Approximate values from a learned model for known or invented materials

- yttrium copper gallium germanide Y2Cu4GaGe3 in P-4m2: ML-r2SCAN absorptive part of the interband relative permittivity at 0.5 eV 55
- Ga2Cd2GeS8 in P1: ML-r²SCAN shifted to the HSE06 gap estimated offset of the absorption onset above the band gap 0.185 eV
- ordered TcGe1.5Si0.5 in I41/amd: ML-r2SCAN density ρ 7.94 g/cm^3
- intermetallic FeCu7Pt7Rh in P3: ML-r2SCAN K 217 GPa